Learned estimates of DFT results for possibly hypothetical materials (not first-principles results)

Cu3Mg2Y3Eu3Se3S8 (P-1); ML-HSE06 with spin-orbit coupling where it matters, averaged at 300 K, over all directions; avg. m_h* at the HSE06 level: 19 m0
LiAgS (R-3m); ML-r2SCAN; hole mass: 0.8 m0
V2Nb2SrO11 (Fmmm); ML-r2SCAN; hole mass: 2.7 m0
Nb2YDy2GdH2O10 (P4/nmm); ML-r²SCAN+U; hole mass: 1.7 m0
Cs2CuCl3 (C2/c); ML-r²SCAN+rVV10; hole mass: 18 m0
CaSnC2O6 (P-1); ML-r²SCAN+rVV10; hole mass: 3 m0
PbCo3P4O14 (P2_1/c); ML-r²SCAN+U; hole mass: 16 m0
NaNpF6 (Fm-3m); ML-r2SCAN; hole mass: 37 m0
In2PaPuS2Br8 (P2_1/c); ML-r²SCAN+rVV10; hole mass: 4 m0
B24O41As2 (P222); ML-r2SCAN; hole mass: 11 m0
ScY2Rb3S6 (P-3); ML-r²SCAN+rVV10; hole mass: 1.0 m0
C4H12AlN (P21/c); ML-r²SCAN+rVV10; hole mass: 7 m0
PtIr3La6Rb9K6O30 (P-1); ML-r2SCAN; hole mass: 12 m0
C24H18N4 (P-1); ML-r²SCAN+rVV10; hole mass: 5 m0
ordered Mg2Ge0.5Si0.5 (P4/mmm); ML-r2SCAN; hole mass: 0.4 m0
Cs4Na6Ni3OsO12 (P-1); ML-r²SCAN+U; hole mass: 18 m0